Formula	Symmetry	Case	Theory	Remark	Result
orthorhombic Na2O5Si2	No. 37	at 300 K	ML-r²SCAN	-	isotopically pure κ_ph 3.4 W/(m K)
non-crystalline Al0.47Y0.35Si0.18O1.59	-	-	ML-HSE	a learned potential made the glass	predicted band gap (tail states included) 5.43 eV
tetragonal silver aluminum sulfide (101) covered by MoSi2-type TaNi2 (112)	-	-	ML-r2SCAN+rVV10	this method failed a lab check	work of separation 2.43 J/m2
Sr2Li2Y3O9	P1	-	ML-r²SCAN	-	ΔE_f -2.92 eV/atom
cubic Ca3SnO (100) covered by trigonal tantalum hemicarbide (0001)	-	-	ML-r2SCAN+rVV10	this method failed a lab check	work of separation 1.88 J/m2
ScFe4Be8	P-3m1	-	ML-r²SCAN	-	ΔE_f -0.14 eV/atom
Ta2Se contact to ML molybdenum disulfide	-	-	ML-r2SCAN+rVV10 with HSE06 band edges	this method failed a lab check	electron injection barrier 0.15 eV
Mo5AlGe2	I4/mcm	-	ML-r²SCAN	-	bulk modulus B 225 GPa
amorphous Si47In35Al18 oxide	-	-	ML-r2SCAN+rVV10	a learned potential made the glass	formation energy -2.59 eV/atom
Al0.9375Ga0.0625As0.5625P0.4375/gallium arsenide interface, pseudomorphic on Ge(110)	-	-	ML-HSE06+SOC	this method failed a lab check	E_c(GaAs) - E_c(Al0.9375Ga0.0625As0.5625P0.4375) 0.01 eV
rhombohedral Po2ScTl	No. 166	-	ML-r2SCAN+rVV10	-	ΔE_f -0.80 eV/atom
Cs3TlSb2	C2/m	Sb on Tl's site	ML-r2SCAN+rVV10 with HSE06 band edges	further charges may be stable	(1+/0) donor level above the valence band 0.27 eV
triclinic La3O13PaTi3	No. 1	-	ML-r²SCAN	-	predicted VBM–CBM gap 3.08 eV
cubic AlAs4Ga3	No. 215	Ti dopant on an Al site (Ti_Al)	ML-HSE	further charges may be stable	(1+/0) donor level above the valence band 0.52 eV
amorphous Si70Ni23Zr7 oxynitride with 44% N	-	-	ML-r2SCAN+rVV10	a learned potential made the glass	elastic modulus 136 GPa
Nb2V6SiAs2O27	Cmc21	-	ML-r²SCAN	-	optical dielectric constant 4.42
monoclinic MoO6TlV	No. 9	-	ML-r²SCAN	-	electronic part of the relative permittivity at the r²SCAN level 5.13
triclinic MgMo4O14Sr	No. 2	(101) surface plane	ML-r²SCAN	-	ionisation energy 8.12 eV
tetragonal titanium hydride (101) covered by α-Al (100)	-	-	ML-r2SCAN+rVV10	this method failed a lab check	work of separation 1.90 J/m2
monoclinic MoO7TeZn2	No. 4	at 300 K	ML-r²SCAN	-	isotopically pure κ_ph 1.37 W/(m K)
NaBeInPO4F3	C2/m	(11-1) surface	ML-r²SCAN	-	ionisation energy 7.35 eV
non-crystalline C0.79B0.21 (2.254 g/cc)	-	-	ML-r2SCAN+rVV10	a learned potential made the glass	elastic modulus 278 GPa
non-crystalline boron hafnium oxynitride (B0.75Hf0.25O1.222N0.268)	-	-	ML-r2SCAN+rVV10	a learned potential made the glass	elastic modulus 76 GPa
2L-TiSiI	-	-	ML-r2SCAN+rVV10	this method failed a lab check	work of separation 0.325 J/m2
GeNb2O5Se	Cc	-	ML-r2SCANh	-	static k value 33.3
cubic N2NiZr	No. 227	-	ML-r²SCAN	-	modulus of rigidity 119 GPa
trigonal Bi4Co3Ge3InNb3	No. 156	(10-12) surface plane	ML-r²SCAN	-	work function 4.27 eV
cubic niobium-germanium (111) on a tetragonal AlGaAs2 (001) [zincblende (100)] substrate	-	-	ML-r2SCAN+rVV10 with HSE06 band edges	this method failed a lab check	electron injection barrier 0.96 eV
monoclinic CoSSn3SrTe4	No. 12	In dopant on a Sn site (In_Sn), in the growth that favours it most	ML-r2SCAN+rVV10 with HSE06 band edges	further charges may be stable	defect formation energy at mid-gap 0.38 eV
AlGaSb2	P-1	-	ML-QSGW	-	predicted VBM–CBM gap 1.30 eV
zinc (10-10) contact to ML antimony telluride	-	-	ML-r2SCAN+rVV10	-	W_ad (unrelaxed) 0.45 J/m2
Cu3Ca gate electrode on a-Al2O3	-	-	ML-r²SCAN	a learned potential made the glass	W_sep (unrelaxed) 2.02 J/m2